Machine-learning estimates, not calculations

Calculations on MoO$_2$($\bar{1}$01) covered by AgMg(110) with estimated r²SCAN+rVV10 (remark: this method has passed no lab check, and failed one on pairs that react) yield an ideal work of separation of 1.76 J/m2.

Calculations on Ta$_2$Si(211) with a CoPt(100) overlayer with estimated r²SCAN+rVV10 yield an ideal work of separation of 4.67 J/m2.

With estimated r²SCAN+rVV10, we obtain for Li$_3$N(10$\bar{1}$0) with a CdBr$_2$(0001) overlayer an ideal work of separation of 0.34 J/m2.

With estimated r²SCAN+rVV10, we obtain for Pb(001) on MoC(10−10) (tungsten carbide structure) (remark: this method has passed no lab check, and failed one on pairs that react) an ideal work of separation of 1.47 J/m2.

Calculations on R3c BiFeO3(11-20) on Pbam Bi2Al4O9(010) with estimated r²SCAN+rVV10 yield an ideal work of separation of 0.83 J/m2.

With estimated r²SCAN+rVV10, we obtain for Mg$_2$V$_2$O$_7$(001) with an Ag(111) overlayer (remark: this method failed a lab check: work of separation) an ideal work of separation of 0.59 J/m2.

With estimated r²SCAN+rVV10, we obtain for C54-type TiSi$_2$(001) covered by Nb(110) (remark: this method has passed no lab check, and failed one on pairs that react) an ideal work of separation of 4.27 J/m2.

With estimated r²SCAN+rVV10, we obtain for Mo$_3$Al$_2$C(100) with a FeNi$_3$(100) overlayer an ideal work of separation of 4.74 J/m2.

Calculations on Na$_2$PtO$_2$(011) with a CaGa$_4$O$_7$(100) overlayer with estimated r²SCAN+rVV10 yield an ideal work of separation of 1.28 J/m2.

Calculations on Ga(010) on HfC(110) (rock salt structure) with estimated r²SCAN+rVV10 (remark: this method has passed no lab check, and failed one on pairs that react) yield an ideal work of separation of 3.1 J/m2.

Calculations on Nb$_3$Se$_4$(10$\bar{1}$0) with a Be(10$\bar{1}$0) overlayer with estimated r²SCAN+rVV10 yield an ideal work of separation of 1.79 J/m2.

Calculations on Fm-3m Au(111) on R-3c Cr2O3(0001) with estimated r²SCAN+rVV10 (remark: this method failed a lab check: work of separation) yield an ideal work of separation of 1.08 J/m2.

Calculations on Tm(10$\bar{1}$0) with a Nb$_3$B$_2$(100) overlayer with estimated r²SCAN+rVV10 yield an ideal work of separation of 3.57 J/m2.

With estimated r²SCAN+rVV10, we obtain for Fm-3m Ag(100) on R3m CsGeI3(11-20) (remark: this method failed a lab check: work of separation) an ideal work of separation of 0.45 J/m2.

With estimated r²SCAN+rVV10, we obtain for Al(001) on BaO-ended BaTiO3(001) (cubic perovskite structure) (remark: this method failed a lab check: a work of adhesion's change between two substrates) an ideal work of separation of 0.6 J/m2.

Calculations on P63/mmc PdTe(10-10) on I-42d CuInS2(101) with estimated r²SCAN+rVV10 (remark: this method failed a lab check: work of separation) yield an ideal work of separation of 0.46 J/m2.

With estimated r²SCAN+rVV10, we obtain for CaO$_2$H$_2$(0001) with a Ca$_3$SiO(100) overlayer an ideal work of separation of 0.82 J/m2.

Calculations on TaN-terminated ε-TaN-type TaN(0001) covered by Li(110) with estimated r²SCAN+rVV10 (remark: this method has passed no lab check, and failed one on pairs that react) yield an ideal work of separation of 2.86 J/m2.

With estimated r²SCAN+rVV10, we obtain for Ta$_2$O$_5$(111) covered by AgMg(110) (remark: this method failed a lab check: a work of adhesion's change between two substrates) an ideal work of separation of 1.14 J/m2.

Calculations on HfTe$_3$(001) with a Ti$_3$InN(100) overlayer with estimated r²SCAN+rVV10 yield an ideal work of separation of 1.85 J/m2.

Calculations on LaInO$_3$(001) with an Ag$_3$PO$_4$(110) overlayer with estimated r²SCAN+rVV10 yield an ideal work of separation of 1.26 J/m2.

Calculations on TiS$_2$(0001) with an Ag(111) overlayer with estimated r²SCAN+rVV10 (remark: this method failed a lab check: work of separation) yield an ideal work of separation of 1.18 J/m2.

Calculations on ScNi$_2$(100) with a HfSiS(001) overlayer with estimated r²SCAN+rVV10 yield an ideal work of separation of 2.1 J/m2.

Calculations on FeAl$_6$(001) with a NdSe(100) overlayer with estimated r²SCAN+rVV10 yield an ideal work of separation of 1.46 J/m2.